A machine-learned model estimated all of the following values to approximate the stated functional; they are not calculations or measurements. Some random noise has been added.

The relaxed work of adhesion obtained with ML-estimated r²SCAN+rVV10 for Ir(111) in contact with B-type pentoxide-structured Ta2O5(110) across an interface containing 10.9 atoms/nm² of aluminum (remark: this method failed a lab check: a work of adhesion's change between two substrates) is about 2.23 J/m².
With exchange and correlation described by ML-estimated HSE06, the complex binding energy (positive if bound) for neutral pair from neutral constituents for interstitial Mn neighboring As substituting for O in cubic diindium trioxide is 1.62 eV.
The segregation energy per dopant atom for an interstitial nitrogen atom at an interface site in the Mo (bcc)/Si(110) stack (remark: an idealized interface), according to ML-estimated r²SCAN, is -2.17 eV.
Next is N-site P next to a Co interstitial defect in GaN, where ML-estimated HSE06 puts the binding energy (positive if they attract) (between neutral defects) at about 1.2 eV.
For the Pt2Sn3/Si(111) interface with the Fe_i defect (remark: an idealized interface), the dopant segregation energy (positive if the dopant prefers the semiconductor interior to every interface site) at the ML-estimated r²SCAN level of theory is -1.66 eV.
For the work of separation (relaxed, with the impurity staying on whichever surface gives the lower energy) of Mo(110) on rhombohedral perovskite-structured LaAlO3(10-14) with 6.2 atoms of hydrogen per square nanometre between them (remark: this method failed a lab check: a work of adhesion's change between two substrates), ML-estimated r²SCAN+rVV10 yields 1.5 J/m².
For the binding energy (positive if they attract) (between neutral defects) for Ba on In's site next to Re on In's site in zinc-blende InP (F-43m), the ML-estimated HSE06 value is 0.74 eV.
Within the ML-estimated r²SCAN approximation, the dopant segregation energy (best interface site relative to the semiconductor interior, negative if the interface is preferred) for the vanadium interstitial at the interface of Si(110) with an overlayer of HfZn2 (remark: an idealized interface) takes the value -3.21 eV.
The relaxed separation work (lower of the values for leaving the impurity on the film or on the substrate) that ML-estimated r²SCAN assigns to the Y(0001)/β-YF3-structured YF3(010) boundary decorated with 9.9e14 atoms/cm² of chlorine (remark: not checked against measurements) is 0.1 J/m².
The short answer is that the ML-estimated r²SCAN segregation energy (dopant energy at the best interface site minus that inside the semiconductor) for an interstitial manganese atom at the SiGe(100) face beneath a layer of FeB4 (remark: an idealized interface) is -3.08 eV.
The ML-estimated r²SCAN number for the interfacial segregation energy (energy at the preferred interface site, taking the semiconductor interior as zero) of boron on a host lattice site at an interface site in the Ta5Si3 (relaxed from COD 1528331)/Si(111) stack (remark: an idealized interface) is -0.92 eV.
